We used a machine-learned model to estimate what the named method would give for every value below; these are not calculations or measurements. Some random noise has been added.

For Br substituting for Ge next to P occupying one Si site in SiGe (F-43m), the estimated HSE06 defect-pair binding energy (all species neutral, positive for attraction) is about 1.6 eV.
For the neutral-pair binding energy of a pair of adjacent defects in Ge comprising H on a host lattice site and Mg on a host lattice site, estimated HSE06 yields 1.7 eV.
For the 1NN complex of the Ta_i defect with S at a site normally held by Ge in Ge (Fd-3m), estimated HSE06 gives the neutral-pair binding energy as 2.2 eV.
In estimated HSE06, the defect-defect binding energy associated with Hf on the Ge sublattice adjacent to substitutional Ca on the Ge site in SiGe, ordered as zinc blende (the real alloy is random) (remark: all defects neutral) is 0.80 eV.
Within the estimated HSE06 approximation, the defect-pair binding energy for the nearest-neighbour pair of an interstitial Co atom and Cd substituting for Ge in germanium (remark: all defects neutral) takes the value about 1.20 eV.
